Properties predicted by machine learning for possibly hypothetical materials (not calculations).

| Compound | Space group | Case | Method | Remark | Result |
|---|---|---|---|---|---|
| Y3NbC2Ga2 | P3m1 | - | ML-r2SCAN meta-GGA | - | shear modulus 58 GPa |
| Sc2SiSe | R-3m | (10-14) face | ML-r2SCAN+rVV10 | - | work function 4.24 eV |
| BaSrPtO4 | I4mm | at T = 300 K | ML-r2SCAN+U | - | isotopically pure lattice thermal conductivity 3.8 W/(m K) |
| K3Y3AgCd4GaSe3S9 | P1 | - | ML-r2SCAN meta-GGA | - | bulk modulus 39.0 GPa |
| tetragonal Sr2TiO4(110) deposited on cubic Ge(110), coincidence cell 2 | - | - | ML-r2SCAN+rVV10 with HSE06 band edges | - | valence offset (film less substrate) -3.57 eV |
| SrCa2Al2Sn6Rh | Pm | (110) face | ML-r2SCAN+rVV10 | - | surface energy 0.81 J/m² |
| ordered Sr0.5Ca0.5O | I41/amd | N on the O site (NO), in the growth limit that most favours this defect | ML-r2SCAN with HSE06 band edges | further charges may be stable | formation energy with Fermi level in mid gap 1.00 eV |
| IrRhAl7Ag24 | R3 | (11-20) face | ML-r2SCAN+rVV10 | - | surface energy 1.33 J/m² |
| Mo3N4 | R-3m | - | ML-r2SCAN meta-GGA | - | formation energy -0.46 eV per atom |
| Fm-3m Th(111) on C2/m Y2Si2O7(110) | - | - | ML-r2SCAN+rVV10 with HSE06 band edges | this method failed a lab check | electron barrier 1.39 eV |
| YNiTiS5 | Pbam | - | ML-r2SCAN+rVV10 | - | predicted band gap 0.00 eV |
| PbSnSe2 | R-3m | Pb_Sn + Sn_Pb antisite pair, charge: 0 | ML-r2SCAN+rVV10 | - | energy to exchange two nearby atoms -0.02 eV |
| Mn2PdZn3 | P4/mmm | - | ML-r2SCAN meta-GGA | - | predicted band gap 0.00 eV |
| ordered Cd0.5Zn0.5Se | I-42d | Se-on-Zn antisite defect (SeZn) | ML-HSE06 hybrid DFT | further charges may be stable | transition level above valence band (+1/0) 0.54 eV |
| Lu2Mn3Zn3C | P3 | - | ML-HSE06 hybrid DFT | - | predicted band gap 0.00 eV |
| tin(IV) sulfide | P63mc | Li on the Sn site (LiSn) | an ML model of the study of a defect (r2SCAN+rVV10, against HSE06's band edges) | further charges may be stable | defect's formation energy in mid-gap, under the growth that favours it 1.85 eV |
| ordered SnSe0.25S0.75 | P-1 | (001) face | ML-r2SCAN meta-GGA | - | ionization energy 4.80 eV |
| Re3TcRu2B9 | P3m1 | - | ML-r2SCAN meta-GGA | - | plasma frequency 4.04 eV |
| Ca3Sb2 | P63/mmc | - | ML-r2SCAN+rVV10 | - | bulk modulus 36.3 GPa |
| GeIr2O7 | P21/c | (102) surface | ML-r2SCAN+rVV10 | - | work function 6.66 eV |
| Sr6TeS5 | C2/m | La on the Sr site (LaSr) | ML-HSE06 hybrid DFT | further charges may be stable | transition level above valence band (+1/0) 2.97 eV |
| ZrBr2Cl2 | P3m1 | - | ML-r2SCAN+rVV10 | - | formation energy -1.90 eV per atom |
| lanthanum pyrosilicate | P1 | (110) face | ML-r2SCAN meta-GGA | - | surface energy 0.94 J/m² |
| Ca6Zn5Al | Immm | - | ML-r2SCAN meta-GGA | - | formation energy -0.23 eV per atom |